* cubic BP (110)/B3 AlSb (100) heterojunction: ML-r2SCAN+rVV10 with HSE06 band edges VBM of the film relative to the substrate -0.26 eV
* calcium arsenide (R-3c), neutral arsenic-site vacancy (VAs), As-rich: ML-DFT (r2SCAN) defect formation enthalpy ΔHf 3.98 eV
* Li3Na3I4BrCl (C2): ML-r2SCAN+rVV10 average electron effective mass 0.35 m_0
* amorphous Al2O3 with a BiOs overlayer: ML-DFT (r2SCAN) (remark: a learned potential made the glass; this method failed a lab check) effective workfunction Φ_eff 4.18 eV
* Fr2TcF6 (Fm-3m): ML-r2SCAN+rVV10 effective mass of holes 40 m_0
* InSb3O9 (P21): ML-hybrid DFT (HSE06) clamped-ion dielectric permittivity ε(∞) 3.90
* VAuS4 (P-1), nitrogen dopant on a sulfur site (N_{S}): ML-hybrid DFT (HSE06) (remark: further charges may be stable) (+/0) thermodynamic transition level above the valence band edge 0.33 eV
* Pt4RhTi (Cmmm): ML-DFT (r2SCAN) bulk modulus B 260 GPa
* amorphous tantalum barium oxide (Ba/(Ta+Ba) = 0.11): ML-r2SCAN+rVV10 (remark: a learned potential made the glass) energy of formation -3.09 eV/atom
* CrMnNa2Se2O4 (C2): ML-r2SCAN+U heat of formation -1.66 eV/atom
* a-SiO2/a-HfO2 (oxide layer: 50% Po + 50% Y, 3.6×10¹⁴ cations/cm²): ML-DFT (r2SCAN) (remark: a learned potential made the glass; this method failed a lab check; the HfO2 is largely crystalline) threshold voltage shift ΔVth -0.736 V
* amorphous Ge38Sb62: ML-r2SCAN+rVV10 (remark: a learned potential made the glass) energy of formation 0.16 eV/atom
* W3Re2TiTa6 (Cmmm): ML-r2SCAN+rVV10 bulk modulus B 253 GPa
* CdSe/MgS0.5Se0.375Te0.125 on GaAs(110): ML-HSE06 + spin-orbit coupling (remark: this method failed a lab check) CBM of the second layer relative to the first layer 1.22 eV
* TaRb3O4 (I-43m): ML-hybrid DFT (HSE06) clamped-ion dielectric permittivity ε(∞) 2.55
* MoBeCuAgTe4 (I-4), beryllium-on-copper antisite (BeCu), in the growth that favours it most: ML-r2SCAN+rVV10 with HSE06 band edges (remark: further charges may be stable) formation energy for EF in the middle of the band gap 0.67 eV
* SnMo7W24 (Fm-3m), (331) face: ML-DFT (r2SCAN) surface energy σ 3.43 J/m²
* lutetium titanate (Fd-3m): ML-hybrid DFT (HSE06) clamped-ion dielectric permittivity ε(∞) 4.97
* ScAu3O6 (P-1), fluorine dopant on an oxygen site (FO): ML-r2SCAN with HSE06 band edges (remark: further charges may be stable) (0/-) thermodynamic transition level above the valence band edge 2.19 eV
* AlP0.6875Sb0.3125/AlAs0.3125P0.6875 on GaAs(110): ML-HSE06 + spin-orbit coupling (remark: this method failed a lab check) VBM of the first layer relative to the second layer 0.60 eV
* Zn3La3Ge2SbO14 (P321), (10-10) face, from the bulk band edges: ML-hybrid DFT (HSE06) ionization energy 7.60 eV
* V2TlFeO8 (C2/m): ML-r2SCAN+U heat of formation -1.91 eV/atom
* interface of β-AlGa0.5In0.5O3 with β-Al0.5In0.25Ga1.25O3, pseudomorphic on β-AlGaO3(−201): an ML model of a dielectric-dependent hybrid + spin-orbit coupling (remark: this method failed a lab check) VBM of the first layer relative to the second layer 0.09 eV
* AlZnON (P1): ML-DFT (r2SCAN) shear modulus G 79 GPa